Estimates from a network trained on simulations for possibly hypothetical materials (not first-principles results).

We ran ML-r2SCAN+U on orthorhombic Li2Cr4Fe3Sn3F30 (space group Fdd2) and found that its effective mass of a hole (m*_h) is 37 m0.
When tetragonal Rb10Te4S (space group I4/m) is calculated with ML-r2SCAN+rVV10, the effective mass of a hole (m*_h) is 8 m0.
We ran ML-HSE06 with spin-orbit coupling where it matters, averaged at 300 K, over all directions on Ca3Cd2Te5 (space group I-4m2) and found that its avg. m_h* at the HSE06 level is 1.1 m0.
When NbF5 (space group C2/m) is calculated with ML-r2SCAN+rVV10, the effective mass of a hole (m*_h) is 15 m0.
When rhombohedral Cs3Y2I9 (space group R-3c) is calculated with ML-r2SCAN+rVV10, the effective mass of a hole (m*_h) is 1.3 m0.
We ran ML-DFT (r2SCAN) on monoclinic calcium gallate (space group P21) and found that its effective mass of a hole (m*_h) is 6 m0.
When monoclinic K3La2AcSe6 (space group C2/m) is calculated with ML-r2SCAN+rVV10, the effective mass of a hole (m*_h) is 1.5 m0.
We ran ML-r2SCAN+rVV10 on monoclinic BaAsSe2 (space group C2) and found that its effective mass of a hole (m*_h) is 1.2 m0.
When CaIn2SnN4 (space group I-42m) is calculated with ML-r2SCAN, without spin-orbit coupling, averaged at 300 K, the average hole effective mass is 1.5 m0.
When orthorhombic Sr2MgSnSe5 (space group Cmc21) is calculated with ML-r2SCAN+rVV10, the effective mass of a hole (m*_h) is 1.3 m0.
We ran ML-r2SCAN+rVV10 on orthorhombic barium perchlorate (space group Fddd) and found that its effective mass of a hole (m*_h) is 8 m0.
When orthorhombic GeClBr (space group Pnma) is calculated with ML-r2SCAN+rVV10, the effective mass of a hole (m*_h) is 1.8 m0.
When triclinic Ag2Cu3Cl8 (space group P-1) is calculated with ML-r2SCAN+rVV10, the effective mass of a hole (m*_h) is 4 m0.
When C6H18I2N2 (space group P21/c) is calculated with ML-r2SCAN+rVV10, the effective mass of a hole (m*_h) is 5 m0.
When tetragonal Rb5AuO2Se (space group P4/mmm) is calculated with ML-DFT (r2SCAN), the effective mass of a hole (m*_h) is 3.2 m0.
When triclinic Mo2O5(TeO3) (space group P-1) is calculated with ML-r2SCAN+rVV10, the effective mass of a hole (m*_h) is 2.3 m0.
When C7H9NOS (space group P21/c) is calculated with ML-r2SCAN+rVV10, the effective mass of a hole (m*_h) is 7 m0.
We ran ML-r2SCAN+rVV10 on monoclinic CsCu3TiSe4 (space group P21/m) and found that its effective mass of a hole (m*_h) is 1.2 m0.
We ran ML-DFT (r2SCAN) on monoclinic LaCuS2 (space group P21/c) and found that its effective mass of a hole (m*_h) is 0.8 m0.
We ran ML-DFT (r2SCAN) on cubic Pb6SnO8 (space group F-43m) and found that its effective mass of a hole (m*_h) is 3 m0.
We ran ML-DFT (r2SCAN) on triclinic Ba3In3N5 (space group P-1) and found that its effective mass of a hole (m*_h) is 1.9 m0.
When Rh(GeO4)H (space group P-1) is calculated with ML-DFT (r2SCAN), the effective mass of a hole (m*_h) is 2.6 m0.
We ran ML-DFT (r2SCAN) on monoclinic Y3In4Bi5Se6O12 (space group Pm) and found that its effective mass of a hole (m*_h) is 0.9 m0.
We ran ML-r2SCAN+rVV10 on KThS2Cl (space group P21/m) and found that its effective mass of a hole (m*_h) is 3.1 m0.